Neural-network predictions for real and hypothetical materials (not calculations)

ML-r²SCAN+rVV10 shifted to the HSE06 gap run on Ca4P2BrCl [P2/m] finished: n∞ = 2.3
ML-r²SCAN+rVV10 shifted to the HSE06 gap run on Cd3Cl7I2S15Sb13 [Pm, no. 6] finished: n∞ = 2.8
ML-r²SCAN shifted to the HSE06 gap run on O9Ra3Sb2Zn [P63/mmc, no. 194] finished: n∞ = 2.0
ML-r²SCAN+rVV10 shifted to the HSE06 gap run on Ca3Be3In2P6 [Pnma] finished: n∞ = 3.0
ML-r²SCAN shifted to the HSE06 gap run on KLi6O6Sb [R-3m, no. 166] finished: n∞ = 1.7
ML-r²SCAN+rVV10 shifted to the HSE06 gap run on AgLaSeSrTe2 [Cmcm, no. 63] finished: n∞ = 2.8
ML-r²SCAN shifted to the HSE06 gap run on NdGaSi2O7 [P212121] finished: n∞ = 1.8
ML-r²SCAN shifted to the HSE06 gap run on O3Pr2S2Sr2 [I4/mmm, no. 139] finished: n∞ = 2.1
ML-r²SCAN+rVV10 shifted to the HSE06 gap run on rubidium bismuth indium telluride Rb3Bi2InTe6 [C2/m, no. 12] finished: n∞ = 3.1
ML-r²SCAN+U shifted to the HSE06 gap run on CuSnWO6 [P-31c] finished: n∞ = 2.2
ML-r²SCAN shifted to the HSE06 gap run on calcium europium oxide CaEuO3 [C2/m, no. 12] finished: n∞ = 2.1
ML-r²SCAN shifted to the HSE06 gap with spin–orbit coupling run on STcTe [F-43m, no. 216] finished: n∞ = 4.4
ML-r²SCAN+rVV10 shifted to the HSE06 gap run on thallium copper cerium chloride TlCuCeCl6 [P-31c, no. 163] finished: n∞ = 2.1
ML-r²SCAN shifted to the HSE06 gap run on strontium chlorophosphate [P63/m, no. 176] finished: n∞ = 1.7
ML-r²SCAN+rVV10 shifted to the HSE06 gap run on C14H15N3OSe [P21] finished: n∞ = 1.8
ML-r²SCAN+rVV10 shifted to the HSE06 gap run on calcium gluconate [C2, no. 5] finished: n∞ = 1.57